{"compound": "junction between In0.75Ga0.25As0.625Sb0.375 and In0.5Al0.4375Ga0.0625As, coherently strained to (001)-oriented InAs", "method": "ML-HSE06 with spin–orbit coupling", "remark": "this method failed a lab check", "valence-band offset (In0.75Ga0.25As0.625Sb0.375 minus In0.5Al0.4375Ga0.0625As) [eV]": 0.43}
{"compound": "silicon(IV) selenide", "space_group": "Ibam", "system": "Li substituting for Si (Li_{Si})", "method": "ML-r²SCAN+rVV10 with HSE06 band edges", "remark": "further charges may be stable", "acceptor ionization energy (0/−1) [eV]": 1.00}